Neural-network predictions for known or invented materials

When Sr2Se5 in Ibam is calculated with ML-r²SCAN+rVV10, the bulk modulus is 42.5 GPa.